Machine-learning estimates, not calculations

## polar orthorhombic HfO2, interstitial Cu next to interstitial H
ML-predicted HSE06 results
energy released by the reaction Cu_i(-1) + H_i(-1) → Cu_i–H_i(-2): 0.39 eV